Estimates for ideal, clean interfaces

1. tetragonal NbPd₃(001)/orthorhombic HfSi(110): ML-r2SCAN+rVV10 work per unit area to separate the interface into two free surfaces 3.68 J/m²